Estimates, from a fitted model

# ML-estimated band-gap energy [eV]; ML-estimated enthalpy of formation [eV per atom]; ML-estimated thermal conductivity [W/(cm K)]; ML-estimated volume per atom [Å³]; ML-estimated Young's modulus [gigapascals]
LiNb2F7: 2.0 -3.08 0.0241 12.16 77
K2Si0.6Ge0.4F6: 8.6 -3.25 0.0157 14.46 28
Y1.78In0.22O3: 5.3 -3.70 0.053 14.55 170
Ca3Al2Ge3Se12: 2.2 -1.09 0.0097 25.5 51
CsZn0.1S1.9O6: 6.8 -1.72 0.0119 17.11 23
BaSbAg0.7Cu0.3Se3: 1.4 -0.92 0.00420 28.0 44
NbPO4: 3.1 -2.65 0.0363 12.68 110
SrCu2Se2: 2.0 -1.03 0.0129 20.8 62